NiCuNS (#129), point defect Co_Ni
functional: ML-r2SCAN with HSE06 band edges
remark: further charges may be stable
E_c − ε(0/1−): 0.2 eV

Ba3Al2F12 (#58), point defect S_F
functional: ML-r2SCAN with HSE06 band edges
remark: further charges may be stable
E_c − ε(0/1−): 4.5 eV

BaSe3 (#113), point defect N_Se
functional: ML-r2SCAN+rVV10 with HSE06 band edges
remark: further charges may be stable
E_c − ε(0/1−): 0.7 eV

RbHfF5 (#64), point defect Nb_Hf
functional: ML-HSE
remark: further charges may be stable
E_c − ε(0/1−): 2.1 eV

Ca2Ta2O7 (#12), point defect F_O
functional: ML-r2SCAN with HSE06 band edges
remark: further charges may be stable
E_c − ε(0/1−): 0.7 eV

La4Zr3O12 (#1), point defect Al_Zr
functional: ML-r2SCAN with HSE06 band edges
remark: further charges may be stable
E_c − ε(0/1−): 4.1 eV

BaMg3TiN4 (#8), point defect Li_Mg
functional: ML-HSE
remark: further charges may be stable
E_c − ε(0/1−): 2.7 eV

CdSiP2 (I-42d), Co on Si's site
functional: ML-DD-RSH-CAM
remark: further charges may be stable
E_c − ε(0/1−): 1.3 eV

Pr5Si2O8(SeO3)3F (#2), point defect Mg_Pr
functional: ML-r2SCAN with HSE06 band edges
remark: further charges may be stable; 4f levels left out
E_c − ε(0/1−): 4.4 eV

Sn(SeO3)2 (#14), point defect N_O
functional: ML-r2SCAN with HSE06 band edges
remark: further charges may be stable
E_c − ε(0/1−): 2.7 eV

ZnGeAs2 (#122), point defect As_Ge
functional: ML-HSE
remark: further charges may be stable
E_c − ε(0/1−): 0.0 eV

Rb15I3Cl2O25 (#1), point defect Br_O
functional: ML-DD-RSH-CAM
remark: further charges may be stable
E_c − ε(0/1−): 2.1 eV